Task: estimate the ML-r²SCAN with spin–orbit coupling result for AgAl3P2Se2 [P2, monoclinic].
Answer: spin-splitting parameter α of the valence band 0.1046 eV Å

Task: estimate the ML-r²SCAN with spin–orbit coupling result for Ra3Al2(HPO3)6 [R-3, rhombohedral].
Answer: spin-splitting parameter α of the valence band 0.0000 eV Å